Properties predicted by machine learning for materials that may not exist.

Formula; Method; Remark; Effective work function [eV]
largely disordered Pb3Ir/a-Al2O3 interface; ML-r2SCAN; "a learned potential made the glass; this method failed a lab check"; 4.00
crystalline BeCr/a-HfSiO4 interface; ML-r2SCAN; "a learned potential made the glass; this method failed a lab check"; 4.21
Sb3Ta/a-HfO2 interface, interfacial oxygen 2 nm⁻²; ML-r2SCAN; "a learned potential made the glass; this method failed a lab check"; 4.73
crystalline GaRu on amorphous HfO2 with 2 O/nm² between them; ML-r2SCAN; "a learned potential made the glass; this method failed a lab check"; 4.70
crystalline Ti3Nb/a-Al2O3 interface, interfacial oxygen 4.5 nm⁻²; ML-r2SCAN; "a learned potential made the glass; this method failed a lab check"; 3.78
crystalline Hf3WN4 on amorphous HfO2; ML-r2SCAN; "a learned potential made the glass; this method failed a lab check"; 4.43
crystalline OsPt/a-HfO2 interface; ML-r2SCAN; "a learned potential made the glass; this method failed a lab check"; 5.04
BiGa/a-SiO2 interface; ML-r2SCAN; "a learned potential made the glass; this method failed a lab check"; 4.08
Ru3Os/a-ZrO2 interface; ML-r2SCAN; "a learned potential made the glass; this method failed a lab check"; 4.49
crystalline PbC on amorphous ZrO2; ML-r2SCAN; "a learned potential made the glass; this method failed a lab check"; 4.13
Mg3Mn on amorphous Al2O3; ML-r2SCAN; "a learned potential made the glass; this method failed a lab check"; 3.36
crystalline Cr3Ta on amorphous ZrO2; ML-r2SCAN; "a learned potential made the glass; this method failed a lab check"; 3.82